Properties predicted by machine learning for known or invented materials:

ML-G0W0 with spin-orbit coupling run on SnIn4Se4 (I-4) finished: predicted VBM–CBM gap = 1.41 eV
ML-GGA-PBEsol run on Ir2ScZrYK (Pnma) finished: shear elastic modulus = 17.3 GPa
ML-r2SCAN+rVV10 with HSE06 band edges run on RbLaS2(10-14)/Cu2CdGeTe4(001) interface finished: valence band offset E_v(RbLaS2) − E_v(Cu2CdGeTe4) = -1.54 eV
ML-r²SCAN run on Ir4CoZnTi2 (Pbam) finished: ω_p = 3.08 eV
ML-r2SCAN+rVV10 run on Al(001) on YF3(111) (β-YF3 structure) (remark: this method failed a lab check) finished: interfacial work of separation = 0.46 J/m2
ML-r²SCAN run on ScLaSiO5 (C2/c), at 300 K finished: monoisotopic lattice thermal conductivity = 3.3 W m⁻¹ K⁻¹
ML-r2SCAN with HSE06 band edges run on FeGe on Si(001), with segregated Y (remark: this method failed a lab check) finished: n-type barrier height = 0.29 eV
ML-r2SCAN+U+rVV10 and HSE06 run on CuPb2Cl6 (P2_1/c) finished: high-frequency dielectric constant ε_∞ = 4.17